Output of a DFT surrogate for known or invented materials

We ran ML-r2SCAN shifted to the HSE06 gap on SrZr<sub>2</sub>Pb<sub>5</sub>O<sub>11</sub> (strontium zirconium lead oxide) (R-3c) and found that its direct optical absorption coefficient α at λ = 589 nm is 0 per μm.
When intermetallic Sr<sub>5</sub>Ga<sub>3</sub> (I4/mcm) is calculated with ML-DFT (r2SCAN), the estimated E<sub>g</sub> (with SOC) is 0.0 eV.
We ran ML-r2SCAN+U on the (110) surface of BaCaMn2O6 (Pmc21) and found that its mean of the two principal surface stresses (tension positive) is 0.3 N/m.
We ran ML-DFT (r2SCAN) on intermetallic PdSrMg (I4mm) and found that its ħω_p,min is 4.2 eV.
When TlLu<sub>2</sub>F<sub>7</sub> (thallium lutetium fluoride) (Cmmm) is calculated with ML-r2SCAN shifted to the HSE06 gap, the optical birefringence (λ → ∞) is 0.012.
We ran ML-r2SCAN+rVV10 on CrVS3 (R-3) and found that its net magnetization is 0.36 μB/atom.
When Mg7Ni2In2 (Immm) is calculated with ML-DFT (r2SCAN), the largest principal value of ω<sub>p</sub> is 5.8 eV.
When SrZn<sub>3</sub>S<sub>4</sub> (strontium zinc sulfide) (P6<sub>3</sub>/mmc) is calculated with ML-r2SCAN+rVV10, the electron mass m* in the basal (ab) plane is 0.26 mₑ.
We ran ML-DFT (r2SCAN) on intermetallic GdPt<sub>2</sub>Sn (P6<sub>3</sub>/mmc) and found that its elastic tensor component C<sub>11</sub> is 223 GPa.
When Zn<sub>4</sub>Ag<sub>8</sub>Se<sub>3</sub>SI<sub>8</sub> (Cmc2<sub>1</sub>) is calculated with ML-r2SCAN+rVV10 and r2SCAN, the highest thickness coupling coefficient k_t² is 0.7 %.
We ran ML-r2SCAN+rVV10 on Sr<sub>6</sub>Zn<sub>3</sub>Sb<sub>2</sub>AsP<sub>3</sub> (P2<sub>1</sub>/c) and found that its c-axis electron effective mass is 0.7 mₑ.
When the MoN-terminated MoN(11−20)/Rh(111) interface is calculated with ML-r2SCAN+rVV10 (remark: this method failed a lab check), the θ<sub>c</sub> is 59 degrees.